Estimates, from a fitted model

For each compound: ML-estimated Young's modulus [gigapascals]; ML-estimated formation enthalpy [eV/at.]; ML-estimated Debye temperature [kelvins]; ML-estimated highest phonon frequency ω_max [cm⁻¹]
YMn₂B₂: 217 -0.47 530 606
Zr1.5Ni2Sn1.5: 184 -0.65 360 259
C₅HfLaNbScV: 293 -0.69 520 797
MoIn₇GeO₈: 123 -1.5 330 666
Pt₄Sb₁₀.₉₂Si₁.₀₈: 111 -0.36 240 278
K₂La₇H₅O₁₄: 88 -2.9 320 2015
EuFe₂Sb₁.₁P₀.₉: 100 -0.68 250 353
Y2ErRu2 (I4/mmm): 83 -0.38 220 224
SbS: 37.5 -0.27 200 302
ZrHfTaVTiN5: 387 -1.6 560 663
AsNi2: 105 -0.29 300 279
MgNi₁₀P₃ (P3̄m1): 184 -0.48 400 429
InGe₀.₀₂Hg₀.₉₈: 15.6 -0.06 87 98.6
YSiClO3: 136 -3.4 490 969
LaSbO4 (P21/c): 128 -2.7 390 751
Hf₂SnSi: 172 -0.69 290 383